Predictions of a model fitted to DFT (not simulated directly).

- Sn (110) [I4₁/amd]/BiO₂ (111̄) [C2/c] contact: ML-r²SCAN+rVV10 with HSE06 band edges (remark: this method failed a lab check) hole barrier 2.11 eV
- Nb (110) [Im3̄m]/PbS (100) [Fm3̄m] contact: ML-r²SCAN+rVV10 with HSE06 band edges (remark: this method failed a lab check) hole barrier 0.38 eV
- ScSi (001) [Cmcm]/Ge₂As₂Te₅ (0001) [P3̄m1] contact: ML-r²SCAN+rVV10 with HSE06 band edges (remark: this method failed a lab check) hole barrier 0.44 eV
- Hf₃Te₂ (001) [I4/mmm]/MgO (100) [Fm3̄m] contact: ML-r²SCAN+rVV10 with HSE06 band edges (remark: this method failed a lab check) hole barrier 2.23 eV
- R-3m Pt2Te3(0001) on R-3 CaSnF6(01-12): ML-r²SCAN+rVV10 with HSE06 band edges (remark: this method failed a lab check) hole barrier 6.72 eV
- Ir₃Si (101) [I4/mcm]/CdS (110) [F4̄3m] contact: ML-r²SCAN+rVV10 with HSE06 band edges (remark: this method failed a lab check) hole barrier 1.91 eV
- Sr₃SnO (100) [Pm3̄m]/BaTiO₃ (100) [Amm2] contact: ML-r²SCAN+rVV10 with HSE06 band edges (remark: this method failed a lab check) hole barrier 3.35 eV
- MoO₂ (101) [P4₂/mnm]/Al₂O₃ (0001) [R3̄c] contact: ML-r²SCAN+rVV10 with HSE06 band edges (remark: this method failed a lab check) hole barrier 3.70 eV